Surrogate-model predictions

| crystal | theory | W$_{sep}$ [J/m²] |
|---|---|---|
| tetragonal CuGaSe$_2$(101) on top of cubic PbTiO$_3$(110) | ML-r2SCAN+rVV10 | 0.73 |
| hexagonal Tb(0001) on top of orthorhombic IrSi(010) | ML-r2SCAN+rVV10 | 4.17 |
| A15 Nb$_3$Au(100) on top of CrB-type NiB(010) | ML-r2SCAN+rVV10 | 3.55 |
| cubic BaO(100) on top of tetragonal AgLaOS(001) | ML-r2SCAN+rVV10 | 1.47 |
| rhombohedral RbTbS$_2$(10-14) on top of t-ZrO$_2$(101) | ML-r2SCAN+rVV10 | 0.67 |
| trigonal Cs$_2$PtC$_2$(11-20) on top of α-GaGeTe(0001) | ML-r2SCAN+rVV10 | 0.39 |
| CaF2-type NiSi$_2$(111) on top of δ-TaNi$_3$(001) | ML-r2SCAN+rVV10 | 3.75 |
| P63/mmc Ti2AlN(0001) on P63/mmc Zr3Al3C5(0001) | ML-r2SCAN+rVV10 | 3.7 |